Compound; Symmetry; Case; Theory; Remark; Acceptor ionization energy (1-/0) [eV]
CuInSeS; Cc; Sb_Se center; ML-r2SCAN with HSE06 band edges; further charges may be stable; 0.55